Predictions of a model fitted to DFT for materials that may not exist

crystal; symmetry; method; remark; result
h-BN monolayer supported on TiN(110); -; ML-r2SCAN+rVV10; -; unrelaxed W_sep 0.7 J m⁻²
ZrCl3; C2/m; ML-r2SCAN+rVV10; without LO-TO splitting; ω_max(Γ) 337 cm^-1